Approximate values from a learned model

1. Cu2CdGeTe2O2 (space group C2), (101) surface, from the bulk band edges: ML-r²SCAN electron affinity (EA) 4.59 eV
2. Cs2AsF5(130) surface (space group No. 63), from the bulk band edges: ML-HSE06 electron affinity (EA) 0.43 eV